Machine-learning estimates, not calculations

{"formula": "film of ruthenium(0001) on Sr-ended strontium molybdate(IV) (001)", "xc": "surrogate r2SCAN+rVV10", "remark": "this method has passed no lab check, and failed one on pairs that react", "work of separation W_sep [J m⁻²]": 1.4}
{"formula": "film of copper(001) on baddeleyite-structured hafnium oxide (001)", "xc": "surrogate r2SCAN+rVV10", "remark": "this method failed a lab check: a work of adhesion's change between two substrates", "work of separation W_sep [J m⁻²]": 1.3}